# Approximate values from a learned model

ML-r2SCAN with hybrid band edges predicts that amorphous Hf0.8Ga0.2O1.63N0.18 on GaN (remark: a learned potential made the glass; this method failed a lab check) has a conduction band discontinuity (barrier for electrons) of 1.56 eV.
ML-r2SCAN with hybrid band edges gives a-La0.7Be0.3O1.35 deposited on GaN (remark: a learned potential made the glass; this method failed a lab check) a conduction band discontinuity (barrier for electrons) of 1.82 eV.